Approximate values from a learned model for possibly hypothetical materials.

TiIr₃/Si (001) contact, with segregated B by ML-r²SCAN => interface energy 0.05 J m-2
Ti₃Rh₅/Ge (001) contact by ML-r²SCAN => interface energy 0.69 J m-2
ZrAs/Si (111) contact by ML-r²SCAN => interface energy 0.80 J m-2
Dy/β-Ga₂O₃ (100) contact by ML-r²SCAN => interface energy -6.87 J m-2
Ti₃Ir/GaN (0001̄) contact by ML-r²SCAN => interface energy -0.92 J m-2
ZrSi/Ge (001) contact by ML-r²SCAN => interface energy 0.89 J m-2
Ni3Sn4 on GaP(110) by ML-r²SCAN => interface energy 0.94 J m-2
TiAl2 on GaN(000-1) by ML-r²SCAN => interface energy -0.46 J m-2
Rh₂Si/GaN (0001̄) contact by ML-r²SCAN => interface energy 1.81 J m-2
Hf2Ni on β-Ga2O3(-201) by ML-r²SCAN => interface energy -4.60 J m-2
ZrW₂/Si (001) contact, with segregated Sb by ML-r²SCAN => interface energy 0.28 J m-2
PdSn₄/InGaAs₂ (001) contact by ML-r²SCAN => interface energy 0.57 J m-2
ScIn₃/ZnSe (001) contact by ML-r²SCAN => interface energy -0.27 J m-2
TiCu/4H-SiC (0001) contact by ML-r²SCAN => interface energy 1.09 J m-2
Re₂P/InAlP₂ (110) contact by ML-r²SCAN => interface energy 1.45 J m-2
Pt7Cu on InP(001) by ML-r²SCAN => interface energy -0.52 J m-2
RhIn/SiGe (001) contact by ML-r²SCAN => interface energy 0.25 J m-2
Cr₃Si/SiGe (110) contact by ML-r²SCAN => interface energy 1.86 J m-2
Ti₃SiC₂/InP (110) contact by ML-r²SCAN => interface energy -0.86 J m-2
Be on InAlP2(110) by ML-r²SCAN => interface energy 1.62 J m-2
RuO₂/ZnS (001) contact by ML-r²SCAN => interface energy 0.27 J m-2
MgGa₂/4H-SiC (0001̄) contact by ML-r²SCAN => interface energy 1.38 J m-2
Zr₃Au/AlGaN₂ (0001̄) contact by ML-r²SCAN => interface energy -0.61 J m-2
La3In on Cd2SeTe(110) by ML-r²SCAN => interface energy -2.58 J m-2
TiCu2Al on Si(110), with segregated Be by ML-r²SCAN => interface energy 0.87 J m-2
ScSn₂/AlAs (001) contact by ML-r²SCAN => interface energy 0.16 J m-2
V/diamond (111) contact by ML-r²SCAN => interface energy 2.10 J m-2
CrB on GaP(110) by ML-r²SCAN => interface energy 2.02 J m-2
NbH₂/Si (001) contact by ML-r²SCAN => interface energy 1.11 J m-2
VPt₂/InAlP₂ (110) contact by ML-r²SCAN => interface energy 0.52 J m-2
Eu on α-Ga2O3(0001) by ML-r²SCAN => interface energy -5.43 J m-2
HfSi/GaN (0001) contact by ML-r²SCAN => interface energy 0.38 J m-2